ML-r2SCAN predicts that Ca₄YbO₁₀B₃ (space group Cm, No. 8) has an electronic part of the relative permittivity (εel) of 3.0.

ML-PBEsol gives Ga₆Mg₆La₆SrBa (space group Cm, No. 8) a predicted energy gap of 0.0 eV.

ML-r2SCAN+rVV10 with HSE06 band edges predicts that PtS₂ monolayer contacted by Au (100) (remark: this method failed a lab check) has a Schottky barrier to the conduction band of 0.9 eV.

ML-r2SCAN+rVV10 predicts that Cd(0001) on BN(110) (zinc blende structure) (remark: this method failed a lab check) has a reversible work per unit area to separate the interface into two free surfaces of 0.4 J m-2.

ML-r2SCAN+U predicts that Mn₁₆CaO₃₂ (space group P1, No. 1) (remark: without LO-TO splitting) has a highest Γ-point phonon frequency of 733 cm⁻¹.

ML-r2SCAN+U predicts that MnCo₂Ge₃Rh₆O₁₈ (space group Pm, No. 6) has an incompressibility of 210 GPa.

ML-r2SCAN predicts that amorphous 40.5La₂O₃·41.3SiO₂·18.3Ga₂O₃ (remark: a learned potential made the glass) has a predicted band gap including tail states of 4.2 eV.

ML-RPBE gives ordered ZnTe₀.₂₅S₀.₇₅ (112̄0) (space group R3m, No. 160) an O adsorption energy (RPBE) of 1.6 eV.

ML-r2SCAN with HSE06's shift gives amorphous Ta66Mo34 oxide (remark: a learned potential made the glass; this method failed a lab check) a predicted Tauc bandgap Eg of 4.1 eV.

ML-r2SCAN gives a neutral Zr vacancy in W₃SnZrN₆ (space group P3̄, No. 147) (Zr-rich) an energy of formation of 5.7 eV.

ML-r2SCAN+D3 gives amorphous Si₁₀Te₄₅Se₄₅ (remark: a learned potential made the glass) a predicted energy gap excluding band tails of 1.2 eV.

ML-RPBE gives ZrZn₃O₅ (0 1 0) (space group Pca2₁, No. 29) a C adsorption energy (RPBE) of 4.4 eV.

ML-r2SCAN predicts that Dy₂TeO₆ (1 1 0) (space group P4₂/mnm, No. 136) has a surface energy σ of 1.2 J m-2.

ML-PBEsol gives SrKSb₂O₆ (1 1 0) (space group P4/mmm, No. 123) a surface energy σ of 0.7 J m-2.

ML-DD-RSH-CAM gives S vacancy in Ag4B4Se5S3 (space group Cc) (remark: further charges may be stable) a (0/−1) charge transition level above the VBM of 2.0 eV.

ML-r2SCAN+rVV10 predicts that amorphous 73.3SiO₂·22HfO₂·4.7B₂O₃ (remark: a learned potential made the glass) has a material density of 3.5 g cm⁻³.

ML-r2SCAN predicts that amorphous Ge45Sb17Se23Te15 (remark: a learned potential made the glass) has an ε(0) of 28.

an ML model of the study of adsorption in HSE06 (starting from r2SCAN's structures) predicts that Ti₂Mg₂N₃ (3 1 1̄) (space group C2/m, No. 12) has an OH adsorption energy (HSE06) of -1.9 eV.

ML-HSE06 predicts that substitutional N on the O site in ZrTh₂O₆ (space group Immm, No. 71) (remark: further charges may be stable) has a (0/−1) charge transition level above the VBM of 1.9 eV.

ML-r2SCAN with HSE06 band edges gives the AlGaN₂ (0001̄)–W₅Si₃ interface (remark: this method failed a lab check) a Schottky barrier to the conduction band of 1.1 eV.

ML-r2SCAN gives a solid solution of bromine in palladium at a temperature of 600 K a free energy change per solute atom on segregation from the bulk to grain boundaries of -0.8 eV.

ML-HSEsol gives CsSr4YAs4 (space group P1) an electronic part of the relative permittivity (εel) of 6.3.

ML-HSE06 + SOC gives InAlP (In fraction 0.1875)/GeSn (Sn fraction 0.125) grown on GaAs(110) (remark: this method failed a lab check) a valence band offset Ev(In₀.₁₈₇₅Al₀.₈₁₂₅P) − Ev(Ge₀.₈₇₅Sn₀.₁₂₅) of -1.7 eV.

ML-r2SCAN predicts that Mn₂GeS₄ (1 0 1) (space group Pnma, No. 62) (from the bulk band edges) has a valence band maximum below the vacuum level of 5.4 eV.